Estimates, from a fitted model

For each compound: ML-estimated E_g [eV]; ML-estimated high-frequency dielectric constant; ML-estimated Debye temperature θ_D [K]; ML-estimated mean atomic volume [Å³]; ML-estimated room-temperature thermal conductivity [W/(m K)]
AgRhSnO4, 1.8, 5.3, 320, 12.5, 3.96
Sn0.4W0.6S2, 1.3, 10.6, 226, 21, 4.96
NaDyTe2, 2.1, 6.6, 191, 31, 1.67
CoAg4Sb2S6, 1.4, 8.6, 175, 21, 0.305
Cu0.1K0.9MgBi, 0.21, 9.7, 187, 33, 1.73
Bi0.95Cs0.05I3, 1.8, 7.2, 106, 43, 0.431
O18Pr4RbTa3Te2, 3.7, 4.22, 336, 14.9, 1.15
CuS10Ta2V, 0.9, 9.2, 249, 21, 2.16
CrLa2Br2O11, 3.1, 3.70, 296, 15.1, 1.46
TaZnPO2, 1.5, 8.6, 377, 13.3, 3.24
Li2ZnSnSe0.1S3.9, 2.8, 4.56, 312, 21, 3.73
Sn0.35Te0.36Ba0.65Se0.64, 1.4, 7.9, 180, 34, 0.55
K1.88Rb0.12ZnSbS4H, 2.8, 4.30, 202, 25, 0.76
LiInPdSe4, 1.2, 8.2, 195, 24, 1.64
In2GePbSe6, 1.6, 8.4, 173, 27, 0.55
CsLaCdS3, 3.3, 4.60, 188, 30, 0.90